Machine-learned estimates follow: all values approximate what the named method would give, and none is a calculation or measurement. Some random noise has been added.

In the case of silicon containing the Li_i defect and a single Ru atom replacing Si as nearest neighbours (remark: all defects neutral), the binding energy from surrogate HSE06 is about 1.36 eV.
The surrogate HSE06 binding energy for interstitial Cr trapped at a single Ge vacancy in germanium (remark: all defects neutral) is 3.0 eV.
At the surrogate HSE06 level, the interstitial-to-cluster binding energy for the vacancy-dopant cluster Sb4V in Si with C at an interstitial site attached (remark: all defects neutral) is about 0.98 eV.
The entry for the nearest-neighbour pair of one Na atom in an interstitial position and a single Si atom replacing Ge in Ge records the surrogate HSE06 binding energy (cost of moving the two defects far apart, all species neutral) as 0.3 eV.
For the complex formed when an extra F atom between lattice sites joins a monovacancy with four In substituted in its first shell in silicon, surrogate HSE06 gives the sequential binding energy (energy with which the preformed neutral cluster holds one further neutral interstitial) as 2.0 eV.
